Q: What does ML-r2SCAN give for paired As-on-Rh and Rh-on-As antisites in RhAs2 (rhodium diarsenide) (P2_1/c, No. 14) (charge: 0)?
A: The formation energy of a close antisite pair is 4.46 eV.

Q: What does ML-r2SCAN give for paired Rh-on-Sn and Sn-on-Rh antisites in CaRhSn (Pnma, No. 62) (charge: 0)?
A: The formation energy of a close antisite pair is 1.92 eV.

Task: estimate the ML-r2SCAN+U result for W and Zn on each other's sites in Zn2Mo3W4O13 (P1) (charge: 0).
Answer: formation energy of a close antisite pair 2.16 eV

Q: What does ML-r2SCAN+rVV10 give for S and Se on each other's sites in Bi16Se21S3 (P-1) (charge: 0)?
A: The formation energy of a close antisite pair is -0.01 eV.

Q: What does ML-r2SCAN give for paired Si-on-Sn and Sn-on-Si antisites in ordered Sn0.5Si0.5O2 (Cmmm, No. 65) (charge: 0)?
A: The formation energy of a close antisite pair is 0.31 eV.

Task: estimate the ML-r2SCAN result for paired Al-on-Cu and Cu-on-Al antisites in AlCu2Sc3 (P4/mmm, No. 123) (charge: 0).
Answer: formation energy of a close antisite pair 0.14 eV

Task: estimate the ML-r2SCAN+rVV10 result for Ag and Te on each other's sites in AgTeSe2 (Pmn21) (charge: 0).
Answer: formation energy of a close antisite pair 0.56 eV

Task: estimate the ML-r2SCAN result for paired C-on-N and N-on-C antisites in Y2(CN2)3 (yttrium carbodiimide) (R-3c, No. 167) (charge: 0).
Answer: formation energy of a close antisite pair 2.89 eV